Machine-learning estimates, not calculations

An O atom occupying a Si site beside N substituting for Si in diamond cubic Si in Fd-3m was studied in ML-HSE06 (remark: shallow levels aren't counted), where its ε(+1/0) − E_V equals 0.93 eV.
Sodium at a hafnium site next to silicon at a hafnium site in ferroelectric orthorhombic HfO2 was studied in ML-predicted HSE06 (remark: shallow levels aren't counted), where its 0/-1 charge-state transition energy above the VBM equals 1.03 eV.
Si on C's site next to interstitial Cr in 4H-SiC was studied in estimated HSE06, where its pair binding energy (Si_C(0) + Cr_i(+2) → Si_C–Cr_i(+2)) equals 1.11 eV.
The +2 state of S(i) in GaN (wurtzite) was studied in ML-estimated r2SCAN, where its energy barrier for diffusion (excluding formation) equals 1.27 eV.
Se on the N sublattice in the first coordination shell of one Li atom in an interstitial position in wurtzite AlN in P63mc was studied in ML-predicted HSE06, where its binding energy (positive if they attract) (Se_N(0) + Li_i(+1) → Se_N–Li_i(+1)) equals 0.34 eV.
Within surrogate r2SCAN, Te migration by the interstitial mechanism in Al2O3 in R-3c (corundum, charge 0) is found to have a diffusion barrier of 1.47 eV.